Within ML-r²SCAN+rVV10, P63/mmc AuSn(10-11) on Fm-3m ZrO2(111) (remark: this method failed a lab check) is found to have a work of separation of 0.60 J m-2.
Re(0001) on Ta2O5(111) (B-type pentoxide structure) was studied in ML-r²SCAN+rVV10 with HSE06 band edges, where its n-SBH equals 1.10 eV.
Within ML-r²SCAN+rVV10, amorphous Ga65Ge19Zn8Sn8 oxide (remark: a learned potential made the glass) is found to have a mass per unit volume of 5.23 g/cc.
Sc5NiS2 (space group Pbam) was studied in ML-r²SCAN, where its E_f equals -1.15 eV/atom.
RbNiF3 (space group Pm-3m) was studied in ML-r²SCAN+U and HSE06, where its static εr equals 5.68.
Within ML-r²SCAN, cubic Ru2ZnZr (space group Fm-3m, no. 225) is found to have a K0 of 197 GPa.
Within ML-HSE06, an oxygen interstitial in orthorhombic BrO4Pr3 (space group Cmcm, no. 63) (remark: further charges may be stable; 4f levels left out) is found to have a (0/+) level relative to the valence band maximum of 0.60 eV.
Within ML-r²SCANh, BiScO3 (space group I4/m) is found to have a clamped-ion dielectric permittivity ε(∞) of 4.48.
Within ML-r²SCAN+rVV10, Hf3IrS8 (space group C2/m) is found to have an estimated energy band gap of 0.00 eV.
amorphous Ge32Sb22As13Se33 was studied in ML-r²SCAN+D3 (remark: a learned potential made the glass), where its formation energy equals -0.03 eV/atom.
Within ML-r²SCAN, hexagonal Ir28Pd18Ru26Ti3Zr3 (space group P-6m2, no. 187) is found to have an estimated energy band gap of 0.00 eV.
Within ML-r²SCAN+rVV10, glassy Ge48Te33Ag19 (remark: a learned potential made the glass) is found to have a formation energy of 0.11 eV/atom.